hexagonal Pt<sub>2</sub>Si<sub>3</sub>(10-10)/cubic InSb(100) stack
functional: ML-r2SCAN+rVV10
remark: this method failed a lab check
ideal work of separation: 1.29 J/m2

monoclinic Li<sub>5</sub>SbO<sub>5</sub>(001) surface (C2/c, #15), from the bulk band edges
functional: ML-r2SCAN+U
ionisation energy: 5.34 eV

rhombohedral ZnSc<sub>2</sub>GeO<sub>6</sub> (R3, #146)
functional: ML-r2SCAN, quasi-harmonic to first order
average linear CTE at 300 K (r2SCAN): 7.8 10⁻⁶/K

PbZr<sub>0.75</sub>Ti<sub>0.25</sub>O<sub>3</sub>–SrZr<sub>0.75</sub>Sn<sub>0.25</sub>O<sub>3</sub> heterointerface, strained to SrZrO<sub>3</sub> (001)
functional: an ML model of a dielectric-dependent hybrid + spin-orbit coupling
remark: this method failed a lab check
barrier height for electrons going from PbZr<sub>0.75</sub>Ti<sub>0.25</sub>O<sub>3</sub> to SrZr<sub>0.75</sub>Sn<sub>0.25</sub>O<sub>3</sub>: 1.70 eV

Mg3ZnO4 (P4/mmm), Mg vacancy, in the growth that favours it most
functional: ML-r2SCAN with HSE06 band edges
remark: further charges may be stable
formation energy with the Fermi level at midgap: 0.46 eV

tetragonal CsTlCl<sub>4</sub> (P-42<sub>1</sub>m, #113)
functional: ML-r2SCAN+rVV10
estimated E<sub>gap</sub>: 2.59 eV

Yb5Si3 (I4/mcm), (211) surface
functional: ML-GGA-PBEsol
work function: 3.24 eV

monolayer h-BN on ZrSiS
functional: ML-r2SCAN+rVV10 with HSE06 band edges
remark: this method failed a lab check
φ<sub>Bn</sub>: 3.70 eV